β-(In$_x$Ga$_{1-x}$)$_2$O$_3$ (x = 0.125)/β-Al$_{0.75}$In$_{0.5}$Ga$_{0.75}$O$_3$ heterostructure (substrate: β-Al$_{1.25}$Ga$_{0.75}$O$_3$(001)) / an ML model of a dielectric-dependent hybrid + spin-orbit coupling (remark: this method failed a lab check) / hole barrier from the first layer into the second layer -0.1 eV
tetragonal Y$_{11}$Sn$_{10}$ [I4/mmm, no. 139], (103)-oriented surface / ML-DFT-r2SCAN / surface energy per unit area 1.1 J/m2
hexagonal PdReN$_2$ [P6$_3$/mmc, no. 194] / ML-DFT-r2SCAN / formation energy per atom -0.1 eV/atom
monoclinic C$_8$H$_6$Br$_2$Cl$_2$CuN$_4$ [P2$_1$/c, no. 14], (100)-oriented surface, from the bulk band edges / ML-r2SCAN+rVV10 / E$_{vac}$ − E$_{VBM}$ 6.2 eV
monoclinic Ca$_6$Ti$_2$O [P2$_1$/c, no. 14] / ML-r2SCAN+rVV10 / shear modulus 16 GPa
ZnSe (110)/IrGa interface / ML-DFT-r2SCAN / interface energy per unit area 1.0 J/m2
monoclinic SmU$_2$InAg$_2$O$_{10}$ [C2/c, no. 15] / ML-DFT-r2SCAN / κ$_L$ (avg., isotopically pure, 300 K, r2SCAN-BTE) 1.7 W/mK
cubic Fe$_6$InF [Pm$\bar{3}$, no. 200], (211)-oriented surface / ML-DFT-r2SCAN / surface energy per unit area 1.4 J/m2
amorphous Sb54S46 / ML-DFT-r2SCAN (remark: a learned potential made the glass) / static relative permittivity 25
orthorhombic Al$_8$CON$_6$ [Pmn2$_1$, no. 31], missing oxygen atom / ML-DFT-HSE06 (remark: further charges may be stable) / (0/+) level relative to the valence band maximum 1.9 eV
amorphous (SiO$_2$)$_{0.639}$(Y$_2$O$_3$)$_{0.245}$(Ta$_2$O$_5$)$_{0.116}$ / ML-DFT-r2SCAN (remark: a learned potential made the glass) / per-atom formation energy -3.2 eV/atom
cubic SiC$_2$N$_4$ (100) on top of cubic La$_2$O$_3$ (110) / ML-r2SCAN+rVV10 with HSE06 band edges / hole barrier from the film into the substrate -0.7 eV